{"formula": "amorphous Zr0.57P0.25Zn0.11Sn0.07O2.02", "xc": "ML-r²SCAN", "remark": "a learned potential made the glass", "static relative permittivity": 15.1}
{"formula": "Fm-3m SrS(100)/C2/m As2Te3(001) interface", "xc": "ML-r2SCAN+rVV10", "remark": "this method failed a lab check", "interface separation energy [J m⁻²]": 0.36}
{"formula": "Zn(0001) on Co-ended CoSi(111) (FeSi structure)", "xc": "ML-r2SCAN+rVV10", "remark": "this method failed a lab check", "work of interfacial separation per unit area [J m⁻²]": 2.11}
{"formula": "stack of two As3Te4 monolayers", "xc": "ML-r2SCAN+rVV10", "remark": "this method failed a lab check", "separation work [J m⁻²]": 0.363}
{"formula": "(011)-oriented Y3Si4Sn4 surface", "sg": "Immm", "xc": "ML-RPBE", "E_ads of OH (RPBE) [eV]": -0.90}
{"formula": "Sc2V3O8", "sg": "Cmc21", "xc": "ML-r²SCAN", "high-frequency dielectric constant": 6.56}
{"formula": "RhIn/Si(001) interface, with interfacial Be", "xc": "ML-r²SCAN", "interface energy E_int [J m⁻²]": 0.14}
{"formula": "(010)-oriented Bi2As2O6 surface", "sg": "P21/c", "case": "from the bulk band edges", "xc": "ML-r²SCAN", "ionization energy [eV]": 5.73}